ScAl(OH)<sub>2</sub>Br<sub>4</sub> (No. 74) by ML-HSE06 => estimated least direct gap 4.2 eV
BaY3Ni (Pm-3m) by ML-r²SCAN => absorption of a small sphere in water (700 to 1350 nm) 6.6 μm²/μm³